Estimated by a model fitted to DFT

Q: What does ML-DFT-HSE06 give for the (Ca(Hf)–Ni(i)) defect complex in monoclinic hafnia (remark: shallow levels aren't counted)?
A: The double acceptor level (-/2-) above E_v is 3.84 eV.

Q: What does surrogate DFT-HSE06 give for the (Bi(Si)–Na(Si)) defect complex in diamond cubic silicon [Fd-3m, #227] (remark: shallow levels aren't counted)?
A: The donor level (+/0) above E_v is 0.22 eV.